Within ML-r2SCAN+rVV10 with HSE06 band edges, cubic HfW₂(100) on a tetragonal Cu₂S(101) substrate (remark: this method failed a lab check) is found to have an electron barrier of 0.62 eV.

WCaSrSO₄ in Cm, monoclinic was studied in ML-DD-r2SCANH with spin-orbit coupling, where its estimated band gap equals 4.45 eV.

Bi migration by the vacancy mechanism in AgBiP2S6 in P21 (charge: 1, path: the easiest) was studied in ML-HSE06 on a learned potential's paths, where its migration barrier equals 1.37 eV.

amorphous Si₁₃Sb₅Te₈S₇₄ (at.%) was studied in ML-r2SCAN with HSE06's shift (remark: a learned potential made the glass; this method failed a lab check), where its estimated Tauc gap equals 1.65 eV.

Within ML-r2SCAN meta-GGA, the (112̄) facet of Fe₁₀YSi₂ in C2/m, monoclinic is found to have a surface energy of 2.17 J/m².

Within ML-r2SCAN meta-GGA, a neutral missing carbon atom (v(C)) in HfLaC₂ in Fd3̄m, cubic (C-rich) is found to have a formation energy of -0.51 eV.

Within ML-r2SCAN meta-GGA, a neutral missing hafnium atom (v(Hf)) in PdHfGa₂ in P4/mmm, tetragonal (Hf-rich) is found to have a formation energy of 1.72 eV.

Dilute-limit Ti incorporation in body-centered cubic Mo was studied in ML-r2SCAN meta-GGA, where its heat of solution from its element equals -0.98 eV.